AuAsSe (Pmn21) by ML-r2SCAN+rVV10 -> density of states at the Fermi level 0.187 per eV per atom
HfTeSe (P3m1) by ML-r2SCAN+rVV10 -> density of states at the Fermi level 0.0508 per eV per atom